Output of a DFT surrogate for real and hypothetical materials

Ga(010) on SrF2(111) (fluorite structure) by ML-r2SCAN+rVV10 with HSE06 band edges -> n-type Schottky barrier 3.47 eV
Ag(001)/GeO<sub>2</sub>(110) (rutile type) interface by ML-r2SCAN+rVV10 with HSE06 band edges -> n-type Schottky barrier 0.42 eV
Sn(100)/lithiophosphate-type Li<sub>3</sub>PO<sub>4</sub>(010) interface by ML-r2SCAN+rVV10 with HSE06 band edges -> n-type Schottky barrier 4.56 eV
Ru(0001)/rock salt-type SrO(110) interface by ML-r2SCAN+rVV10 with HSE06 band edges -> n-type Schottky barrier 1.80 eV
Na(110)/rock salt-type KCl(001) interface by ML-r2SCAN+rVV10 with HSE06 band edges -> n-type Schottky barrier 1.28 eV
Pt(111)/monoclinic tungsten trioxide-type WO<sub>3</sub>(010) interface by ML-r2SCAN+rVV10 with HSE06 band edges -> n-type Schottky barrier 0.17 eV
NiAl(110)/Ti-terminated orthorhombic perovskite-type CaTiO<sub>3</sub>(010) interface by ML-r2SCAN+rVV10 with HSE06 band edges -> n-type Schottky barrier 0.34 eV
Nb(110)/Ca-terminated orthorhombic perovskite-type CaSnO<sub>3</sub>(010) interface by ML-r2SCAN+rVV10 with HSE06 band edges -> n-type Schottky barrier -0.04 eV